Estimated by a model fitted to DFT

We ran estimated HSE06 on an Al atom occupying a Si site next to a Sb_C substitution in 4H-SiC (remark: shallow levels aren't counted) and found that its (+1/0) level measured from the valence band maximum is 0.67 eV. We ran ML-predicted HSE06 on a complex of one Ba atom in place of a host Al atom and an interstitial Co atom at nearest-neighbour separation in α-Al2O3 (remark: shallow levels aren't counted) and found that its transition level for -1/-2 relative to the VBM is 7.46 eV. We ran ML-estimated HSE06 on beryllium in place of one magnesium atom beside aluminum replacing a magnesium atom in periclase (MgO) (remark: shallow levels aren't counted) and found that its +1/0 ionization level above the VBM is 5.9 eV. When Nb at a Zr site beside a Li_Zr substitution in baddeleyite (ZrO2) is calculated with ML-predicted HSE06 (remark: shallow levels aren't counted), the transition level for -3/-4 relative to the VBM is 5.07 eV.